Values estimated by a neural network for materials that may not exist

The (110) surface of WGa26As27 in F-43m was studied in ML-PBEsol, where its WF equals 4.77 eV.
Within ML-r2SCAN, a V$_5$Ge$_{12}$(11$\bar{2}$6) slab in R$\bar{3}$m is found to have a WF of 4.46 eV.
a SrMgIn$_{11}$(001) slab in C2/m was studied in ML-r2SCAN, where its WF equals 3.84 eV.
a Sc$_2$IrAl$_3$(210) slab in C2 was studied in ML-r2SCAN, where its WF equals 3.91 eV.